Surrogate-model predictions

ML-predicted r²SCAN+rVV10 predicts that Pm-3m ScAl3(100) on Fm-3m GdSb(100) has a work per unit area to separate the interface into two free surfaces of 1.5 J m-2.
ML-predicted r²SCAN+rVV10 gives Fm-3m LaTe(100) on P63/m Nb3S4(11-20) a work per unit area to separate the interface into two free surfaces of 1.1 J m-2.
ML-predicted r²SCAN+rVV10 gives the Pd(111) (Fm-3m)/VIr3(111) (Pm-3m) interface a work per unit area to separate the interface into two free surfaces of 4.9 J m-2.
ML-predicted r²SCAN+rVV10 predicts that the HfPdSn(110) (F-43m)/Ba2TiO4(10-1) (P21/c) interface has a work per unit area to separate the interface into two free surfaces of 1.9 J m-2.
ML-predicted r²SCAN+rVV10 predicts that Im-3m Cs(100) on Pbcn Rh2S3(100) (remark: this method failed a lab check: work of separation) has a work per unit area to separate the interface into two free surfaces of 1.4 J m-2.
ML-predicted r²SCAN+rVV10 gives P6/mmm YGa2(10-11) on Fd-3m ScNi2(110) a work per unit area to separate the interface into two free surfaces of 3.2 J m-2.
ML-predicted r²SCAN+rVV10 gives the ScSi(010) (Cmcm)/Pd(110) (Fm-3m) interface a work per unit area to separate the interface into two free surfaces of 4.9 J m-2.
ML-predicted r²SCAN+rVV10 gives the PdTe(10-10) (P63/mmc)/Co2MnGe(110) (Fm-3m) interface a work per unit area to separate the interface into two free surfaces of 2.2 J m-2.
ML-predicted r²SCAN+rVV10 predicts that the Th(111) (Fm-3m)/HfB2(0001) (P6/mmm) interface has a work per unit area to separate the interface into two free surfaces of 4.4 J m-2.
ML-predicted r²SCAN+rVV10 predicts that the WSi2(110) (I4/mmm)/PbSe(111) (Fm-3m) interface (remark: this method failed a lab check: work of separation) has a work per unit area to separate the interface into two free surfaces of 1 J m-2.
ML-predicted r²SCAN+rVV10 gives the Ge(100) (Fd-3m)/SrBi2Ta2O9(100) (Cmc21) interface a work per unit area to separate the interface into two free surfaces of 1.3 J m-2.
ML-predicted r²SCAN+rVV10 predicts that the RuO2(101) (P42/mnm)/K2Se(111) (Fm-3m) interface (remark: this method failed a lab check: work of separation) has a work per unit area to separate the interface into two free surfaces of 0.5 J m-2.
ML-predicted r²SCAN+rVV10 predicts that the InGaAs2(100) (P-4m2) [zincblende (110)]/C(110) (Fd-3m) interface has a work per unit area to separate the interface into two free surfaces of 2.1 J m-2.
ML-predicted r²SCAN+rVV10 gives the Ca4P2O(001) (I4/mmm)/ThNiSn(100) (F-43m) interface a work per unit area to separate the interface into two free surfaces of 1.8 J m-2.
ML-predicted r²SCAN+rVV10 predicts that the TbZn(111) (Pm-3m)/PbSe(100) (Fm-3m) interface (remark: this method failed a lab check: work of separation) has a work per unit area to separate the interface into two free surfaces of 2.1 J m-2.
ML-predicted r²SCAN+rVV10 gives the TiB2(10-11) (P6/mmm)/BaS(100) (Fm-3m) interface (remark: this method failed a lab check: work of separation) a work per unit area to separate the interface into two free surfaces of 0.9 J m-2.
ML-predicted r²SCAN+rVV10 gives R-3m Bi4Se3(0001) on Cmcm ZrGe2(001) a work per unit area to separate the interface into two free surfaces of 0.7 J m-2.
ML-predicted r²SCAN+rVV10 predicts that Cu3Au(111) on VN(110) (rock salt structure) (remark: this method has passed no lab check, and failed one on pairs that react) has a reversible work per unit area to separate the interface into two free surfaces of 2.7 J m-2.
ML-predicted r²SCAN+rVV10 gives the Dy(10-11) (P63/mmc)/SrSn(010) (Cmcm) interface a work per unit area to separate the interface into two free surfaces of 1.1 J m-2.
ML-predicted r²SCAN+rVV10 predicts that Fd-3m YIr2(110) on P-3m1 MgBe2N2(0001) (remark: this method failed a lab check: work of separation) has a work per unit area to separate the interface into two free surfaces of 2 J m-2.
ML-predicted r²SCAN+rVV10 predicts that the rutile-structured ZnF2(110)–Ti(0001) interface (remark: this method failed a lab check: a work of adhesion's change between two substrates) has a reversible work per unit area to separate the interface into two free surfaces of 2.3 J m-2.
ML-predicted r²SCAN+rVV10 gives the ZrO2(110) (polar orthorhombic hafnia type)–Al(111) interface (remark: this method failed a lab check: a work of adhesion's change between two substrates) a reversible work per unit area to separate the interface into two free surfaces of 1.4 J m-2.
ML-predicted r²SCAN+rVV10 predicts that the NbFeSb(110) (F-43m)/ZnTe(110) (F-43m) interface has a work per unit area to separate the interface into two free surfaces of 2 J m-2.
ML-predicted r²SCAN+rVV10 gives Pm-3n Mo3Ga(100) on P63/mmc V2AlC(0001) a work per unit area to separate the interface into two free surfaces of 5.2 J m-2.